# Values estimated by a neural network for materials that may not exist

With ML-r2SCAN+rVV10 with HSE06 band edges, we obtain for monolayer WSe2 on NbN(100) (remark: this method failed a lab check) an electron barrier of 0.32 eV.
Calculations on 1L-MoSe<sub>2</sub>/thallium (0001) with ML-r2SCAN+rVV10 with HSE06 band edges (remark: this method failed a lab check) yield an electron barrier of 0.36 eV.
With ML-r2SCAN+rVV10 with HSE06 band edges, we obtain for 1L-α-In<sub>2</sub>Se<sub>3</sub> (tetrahedral indium down)/1T-TaS<sub>2</sub> (remark: this method failed a lab check) an electron barrier of 1.10 eV.
With ML-r2SCAN+rVV10 with HSE06 band edges, we obtain for 1L-TiS<sub>3</sub>/tungsten disilicide (110) (remark: this method failed a lab check) an electron barrier of 0.14 eV.
Calculations on 1L-Sb<sub>2</sub>Te<sub>3</sub>/nickel disilicide (110) with ML-r2SCAN+rVV10 with HSE06 band edges (remark: this method failed a lab check) yield an electron barrier of -0.12 eV.
Calculations on monolayer PbI2 on TiN(110) with ML-r2SCAN+rVV10 with HSE06 band edges (remark: this method failed a lab check) yield an electron barrier of 0.61 eV.
Calculations on 1L-SnS/ruthenium (0001) with ML-r2SCAN+rVV10 with HSE06 band edges (remark: this method failed a lab check) yield an electron barrier of 0.82 eV.
With ML-r2SCAN+rVV10 with HSE06 band edges, we obtain for 1L-InSe/hafnium ditelluride (remark: this method failed a lab check) an electron barrier of 0.81 eV.
Calculations on monolayer HfS2 on Ni(100) with ML-r2SCAN+rVV10 with HSE06 band edges (remark: this method failed a lab check) yield an electron barrier of 0.43 eV.
Calculations on 1L-α-In<sub>2</sub>Se<sub>3</sub> (tetrahedral indium down)/tungsten disilicide (110) with ML-r2SCAN+rVV10 with HSE06 band edges (remark: this method failed a lab check) yield an electron barrier of 0.15 eV.
With ML-r2SCAN+rVV10 with HSE06 band edges, we obtain for monolayer GaS on Sn(101) (remark: this method failed a lab check) an electron barrier of 0.62 eV.
Calculations on monolayer MoTe2 on Ta(110) with ML-r2SCAN+rVV10 with HSE06 band edges (remark: this method failed a lab check) yield an electron barrier of 0.67 eV.
With ML-r2SCAN+rVV10 with HSE06 band edges, we obtain for 1L-PtS<sub>2</sub>/niobium disulfide (remark: this method failed a lab check) an electron barrier of 1.78 eV.
Calculations on monolayer SnSe2 on TiN(110) with ML-r2SCAN+rVV10 with HSE06 band edges (remark: this method failed a lab check) yield an electron barrier of 0.12 eV.
With ML-r2SCAN+rVV10 with HSE06 band edges, we obtain for monolayer GeS on Pd(111) (remark: this method failed a lab check) an electron barrier of 1.07 eV.
Calculations on 1L-WSSe (Se side down)/thallium (0001) with ML-r2SCAN+rVV10 with HSE06 band edges (remark: this method failed a lab check) yield an electron barrier of 0.53 eV.
With ML-r2SCAN+rVV10 with HSE06 band edges, we obtain for 1L-SnSe<sub>2</sub>/aluminum (110) (remark: this method failed a lab check) an electron barrier of 0.43 eV.
Calculations on 1L-Bi<sub>2</sub>Se<sub>3</sub>/zirconium ditelluride with ML-r2SCAN+rVV10 with HSE06 band edges (remark: this method failed a lab check) yield an electron barrier of -0.36 eV.
With ML-r2SCAN+rVV10 with HSE06 band edges, we obtain for 1L-phosphorene/graphite (remark: this method failed a lab check) an electron barrier of 0.74 eV.
Calculations on monolayer SnS2 on Cu(100) with ML-r2SCAN+rVV10 with HSE06 band edges (remark: this method failed a lab check) yield an electron barrier of 0.47 eV.
Calculations on 1L-Bi<sub>2</sub>Se<sub>3</sub>/arsenic (01-12) with ML-r2SCAN+rVV10 with HSE06 band edges (remark: this method failed a lab check) yield an electron barrier of -0.67 eV.
With ML-r2SCAN+rVV10 with HSE06 band edges, we obtain for 1L-WSSe (S side down)/vanadium ditelluride (remark: this method failed a lab check) an electron barrier of 0.84 eV.
Calculations on 1L-WSSe (S side down)/cobalt (10-10) with ML-r2SCAN+rVV10 with HSE06 band edges (remark: this method failed a lab check) yield an electron barrier of 0.56 eV.
With ML-r2SCAN+rVV10 with HSE06 band edges, we obtain for 1L-ZrS<sub>3</sub>/indium (101) (remark: this method failed a lab check) an electron barrier of 0.04 eV.
With ML-r2SCAN+rVV10 with HSE06 band edges, we obtain for monolayer Bi2Te3 on Mo(110) (remark: this method failed a lab check) an electron barrier of -0.68 eV.
With ML-r2SCAN+rVV10 with HSE06 band edges, we obtain for monolayer WSi2N4 on NbN(100) (remark: this method failed a lab check) an electron barrier of 0.07 eV.
Calculations on 1L-phosphorene/osmium (0001) with ML-r2SCAN+rVV10 with HSE06 band edges (remark: this method failed a lab check) yield an electron barrier of 0.45 eV.
With ML-r2SCAN+rVV10 with HSE06 band edges, we obtain for 1L-Sb<sub>2</sub>Te<sub>3</sub>/vanadium ditelluride (remark: this method failed a lab check) an electron barrier of 0.31 eV.
With ML-r2SCAN+rVV10 with HSE06 band edges, we obtain for 1L-PdS<sub>2</sub>/osmium (10-10) (remark: this method failed a lab check) an electron barrier of 1.02 eV.
Calculations on monolayer WSSe (S side down) on Ta(111) with ML-r2SCAN+rVV10 with HSE06 band edges (remark: this method failed a lab check) yield an electron barrier of 0.69 eV.
With ML-r2SCAN+rVV10 with HSE06 band edges, we obtain for 1L-WSi<sub>2</sub>N<sub>4</sub>/zirconium (0001) (remark: this method failed a lab check) an electron barrier of 0.41 eV.
Calculations on 1L-GeS/nickel monoaluminide (110) with ML-r2SCAN+rVV10 with HSE06 band edges (remark: this method failed a lab check) yield an electron barrier of 1.15 eV.